# Learned estimates of DFT results for materials that may not exist (not simulated directly)

When (Al,Ga)O<sub>x</sub>-inserted amorphous SiO<sub>2</sub>/HfO<sub>2</sub> (inserted cations: 75% Al, 25% Ga) is calculated with ML-DFT (r2SCAN) (remark: a learned potential made the glass; this method failed a lab check; the HfO2 is largely crystalline), the threshold-voltage change (ΔV<sub>TH</sub>) is 0.195 V.